{"formula": "Ni2SnS4", "sg": "P2/c", "xc": "ML-HSE06", "estimated band gap [eV]": 1.14}
{"formula": "Co", "sg": "Fm-3m", "case": "dilute Ga solute", "xc": "ML-r²SCAN", "solution energy referenced to the solute's elemental chemical potential [eV]": -0.52}
{"formula": "SnCdN2(120)", "sg": "Pna2_1", "xc": "ML-r²SCAN", "ionization potential [eV]": 5.18}
{"formula": "Fr6Br3Cl2", "sg": "C2/m", "xc": "ML-r²SCAN+rVV10", "estimated band gap [eV]": 0.00}
{"formula": "AlScN2", "sg": "Pmc2_1", "case": "migration of the Sc vacancy, ion charge: 3, path: the easiest", "xc": "ML-HSE06 on a learned potential's paths", "Em [eV]": 1.78}
{"formula": "Bi3Ti5Zr5Sb3P", "sg": "P-31m", "xc": "ML-r²SCAN+rVV10", "estimated band gap [eV]": 0.00}
{"formula": "TlSi5Ge9O24", "sg": "P1", "xc": "ML-HSE06", "estimated band gap [eV]": 3.26}
{"formula": "Al4AsP3", "sg": "I-42m", "xc": "ML-r²SCAN", "r2SCAN electronic dielectric constant": 7.59}
{"formula": "Cu2BaSiSe4", "sg": "I222", "xc": "ML-HSE06", "estimated band gap [eV]": 1.50}
{"formula": "BeSiN2", "sg": "I-42d", "case": "interstitial H", "xc": "an ML model of the study of a defect (r²SCAN, against HSE06's band edges)", "remark": "further charges may be stable", "E_form (mid-gap Fermi level, growth conditions favoring the defect) [eV]": 2.10}
{"formula": "Mg2Y2O5", "sg": "I-4m2", "xc": "ML-r²SCAN+U+rVV10", "formation energy [eV/atom]": -3.39}
{"formula": "CeTi2O5", "sg": "P-1", "xc": "ML-r²SCAN+U", "remark": "without LO-TO splitting", "highest optical phonon frequency at Γ [cm-1]": 722}
{"formula": "Ni3CoFe4Ti2", "sg": "P4/mmm", "xc": "ML-r²SCAN", "modulus of elasticity in shear [GPa]": 73}
{"formula": "CdHgS2", "sg": "Pmn2_1", "case": "Tm at the Hg position, at the chemical potential limit most favorable to the defect", "xc": "ML-r²SCAN with HSE06 band edges", "remark": "further charges may be stable", "formation energy (EF = Eg/2) [eV]": 0.42}
{"formula": "InRu(11-22)", "sg": "P6_3/mmc", "xc": "ML-r²SCAN", "work function Φ [eV]": 4.35}
{"formula": "PbPdLa", "sg": "P-62m", "xc": "ML-r²SCAN", "bulk resistivity at room temperature [μΩ cm]": 50}
{"formula": "MgPd2Sm2", "sg": "P4/mbm", "xc": "ML-r²SCAN", "ħω_p (r²SCAN) [eV]": 3.69}
{"formula": "amorphous Al86Ca14 oxide", "xc": "ML-r²SCAN", "remark": "a learned potential made the glass", "DC dielectric constant": 9.0}
{"formula": "AlAs0.25P0.75–In0.0625Al0.3125Ga0.625P heterointerface, (001) orientation, at the in-plane lattice constant of GaP", "xc": "ML-HSE06 + spin-orbit coupling", "remark": "this method failed a lab check", "valence band offset Ev(AlAs0.25P0.75) − Ev(In0.0625Al0.3125Ga0.625P) [eV]": -0.22}
{"formula": "Si0.96875Sn0.03125–MgS heterointerface, (001) orientation, at the in-plane lattice constant of Si", "xc": "ML-HSE06 + spin-orbit coupling", "remark": "this method failed a lab check", "valence band offset Ev(Si0.96875Sn0.03125) − Ev(MgS) [eV]": 2.21}
{"formula": "Al2Sm2SOF8", "sg": "I4/mmm", "xc": "ML-r²SCAN+rVV10", "remark": "without LO-TO splitting", "highest optical phonon frequency at Γ [cm-1]": 821}
{"formula": "hexagonal Ti2GaC(0001) on a cubic Ag3PO4(100) substrate", "xc": "ML-r²SCAN+rVV10", "remark": "this method failed a lab check", "interfacial work of separation [J m-2]": 4.75}
{"formula": "F-43m ScPtSb(110) on P-3m1 ThCu2P2(0001)", "xc": "ML-r²SCAN+rVV10 with HSE06 band edges", "valence band offset Ev(ScPtSb) − Ev(ThCu2P2) [eV]": 0.60}
{"formula": "amorphous Nb0.9Ho0.1O1.75N0.44 on GaN", "xc": "ML-r²SCAN with hybrid band edges", "remark": "a learned potential made the glass; this method failed a lab check; 4f levels left out", "conduction band offset Ec(Nb0.9Ho0.1O1.75N0.44) − Ec(GaN) [eV]": 0.38}